Output of a DFT surrogate for known or invented materials.

[ML-r2SCAN+rVV10] amorphous arsenic-tellurium-selenium (14 at.% As, 30 at.% Te and 56 at.% Se) (remark: a learned potential made the glass): tensile modulus = 15.7 GPa
[ML-r2SCAN+rVV10] InO3P (No. 162), In_P–P_In double antisite, charge: 0: E_f (close antisite pair) = 4.38 eV